## YLuO3–CaHfO3 heterointerface grown on YLuO3(001)
an ML model of a dielectric-dependent hybrid + SOC results
remark: this method failed a lab check
valence band lineup (YLuO3 measured from CaHfO3): 0.9 eV

## tetragonal GeP4SiZn2 (I-4)
ML-HSE06 hybrid DFT results
estimated band gap: 1.8 eV

## orthorhombic CH4Be(CH3)F3·CH3 (P212121)
ML-r2SCAN+rVV10 results
conduction-band effective mass: 1.0 m₀

## Al2O3 with a Sr3Hf metal gate, with 2 interfacial O atoms per nm²
ML-r2SCAN meta-GGA results
remark: a learned potential made the glass
unrelaxed interfacial separation energy per unit area: 2.8 J m⁻²